* CsLiUBr6 in P-31c: ML-r2SCAN+U distance to the next valence band of its spin 0.000 eV
* monoclinic K14Np7BeCu14S29 in C2/m: ML-r2SCAN+rVV10 distance to the next valence band of its spin 0.013 eV
* hexagonal Y3MnAlSe7 in P63: ML-r2SCAN+rVV10 distance to the next valence band of its spin 0.003 eV
* YMn12Ge7O30 in P21: ML-r2SCAN+U distance to the next valence band of its spin 0.009 eV
* monoclinic Cs2ThCuPdSe2S2 in C2/m: ML-DFT (r2SCAN) distance to the next valence band of its spin 0.107 eV
* orthorhombic CuMgF4 in Cmmm: ML-DFT (r2SCAN) distance to the next valence band of its spin 0.902 eV
* cubic Ba2MnSeO6 in Fm-3m: ML-r2SCAN+U distance to the next valence band of its spin 0.191 eV
* monoclinic CuSnO4 in Cm: ML-r2SCAN+U distance to the next valence band of its spin 0.203 eV
* triclinic Si10H10CuN2O4 in P-1: ML-r2SCAN+rVV10 distance to the next valence band of its spin 0.233 eV
* monoclinic Rb3Pu(PO4)2 in C2/m: ML-DFT (r2SCAN) distance to the next valence band of its spin 0.089 eV
* rhombohedral Mn2Cr3TiS8 in R-3m: ML-DFT (r2SCAN) distance to the next valence band of its spin 0.134 eV
* clinopyroxene CaMnSi2O6: ML-r2SCAN+U distance to the next valence band of its spin 0.012 eV